Estimates for ideal, clean interfaces

According to ML-r2SCAN+rVV10, the Na(110)/CuRhO2(10-14) interface (remark: this method failed a lab check: work of separation) has a work of separation W_sep of 2.78 J m-2.
According to ML-r2SCAN+rVV10, the Ti5Si4(100)/WN(10-12) interface has a work of separation W_sep of 4.55 J m-2.
According to ML-r2SCAN+rVV10, Ba(110) on Mo-ended Mo2B(001) (CuAl2 structure) (remark: this method has passed no lab check, and failed one on pairs that react) has a work of separation W_sep of 1.95 J m-2.
At the ML-r2SCAN+rVV10 level, Pm-3m ScRh3(111) on P-3m1 BaMg2Bi2(0001) (remark: this method failed a lab check: work of separation) shows a work of separation W_sep of 2.07 J m-2.
At the ML-r2SCAN+rVV10 level, Y(0001) in contact with AlN(10−10) (remark: this method failed its lab check) shows a work of separation W_sep of 2.65 J m-2.
According to ML-r2SCAN+rVV10, the Zn(0001)/TiPtGe(110) interface (remark: this method failed a lab check: work of separation) has a work of separation W_sep of 2.28 J m-2.
At the ML-r2SCAN+rVV10 level, the YCu5(0001)/cubic CdSe(110) interface (remark: this method failed a lab check: work of separation) shows a work of separation W_sep of 1.54 J m-2.
According to ML-r2SCAN+rVV10, the V3Si(111)/MoP(10-11) interface has a work of separation W_sep of 4.13 J m-2.
At the ML-r2SCAN+rVV10 level, Pm-3m ScAl3(111) on R-3m Ba3V2O8(0001) (remark: this method failed a lab check: work of separation) shows a work of separation W_sep of 0.69 J m-2.
According to ML-r2SCAN+rVV10, the YRh2(110)/MgPd(110) interface has a work of separation W_sep of 2.79 J m-2.
According to ML-r2SCAN+rVV10, the Ge(110)/KMgH3(110) interface has a work of separation W_sep of 1.35 J m-2.
According to ML-r2SCAN+rVV10, P63/mmc Sm(0001) on Cmcm TiSi2(021) has a work of separation W_sep of 3.01 J m-2.
At the ML-r2SCAN+rVV10 level, the Lu2WO6(001)/LiB3O5(100) interface shows a work of separation W_sep of 2.18 J m-2.
At the ML-r2SCAN+rVV10 level, the BaGeF6(01-12)/MgMoN2(10-12) interface shows a work of separation W_sep of 0.84 J m-2.
At the ML-r2SCAN+rVV10 level, P63/mcm Sc5Ge3(0001) on P42/mnm ZnF2(100) (remark: this method failed a lab check: work of separation) shows a work of separation W_sep of 1.76 J m-2.
At the ML-r2SCAN+rVV10 level, the CoSi2(111)/Ba2TiSi2O8(100) interface (remark: this method failed a lab check: work of separation) shows a work of separation W_sep of 1.03 J m-2.
According to ML-r2SCAN+rVV10, the Mg(10-10)/VNi3(001) interface has a work of separation W_sep of 2.98 J m-2.
According to ML-r2SCAN+rVV10, the CuTe(001)/Bi2Te3(0001) interface (remark: this method failed a lab check: work of separation) has a work of separation W_sep of 0.28 J m-2.
At the ML-r2SCAN+rVV10 level, I4/mmm SrGa4(103) on P4/mmm NbRu(110) shows a work of separation W_sep of 2.95 J m-2.
At the ML-r2SCAN+rVV10 level, the Ta3Al2C(100)/TiRu(100) interface shows a work of separation W_sep of 5.73 J m-2.
At the ML-r2SCAN+rVV10 level, the Fe2B(101)/NiSi(011) interface shows a work of separation W_sep of 4.17 J m-2.
According to ML-r2SCAN+rVV10, Pnma Ni3B(010) on R-3m Bi(0001) has a work of separation W_sep of 2.15 J m-2.
According to ML-r2SCAN+rVV10, I41md TaAs(101) on Pm-3n Mo3Si(111) has a work of separation W_sep of 3.86 J m-2.
According to ML-r2SCAN+rVV10, the PtTe(0001)/Ba2ZnSb2(110) interface (remark: this method failed a lab check: work of separation) has a work of separation W_sep of 0.61 J m-2.